The room-temperature ML-estimated E_g in EuBr$_9$Si$_4$ is 3.34 electron volts.
The ML-estimated C12 of Yb3Sm3CdTeSe9 has a value of 13.6 gigapascals.